Estimated by a model fitted to DFT

ML-estimated HSE06 gives the Cl_Si-V_C complex in 4H-SiC a binding energy (Fermi level at the conduction band's bottom) of 3.17 eV.

ML-estimated HSE06 predicts that a K_i interstitial beside strontium in place of one silicon atom in α-quartz SiO2 has a complex binding energy with E_F at mid-gap of 2.72 eV.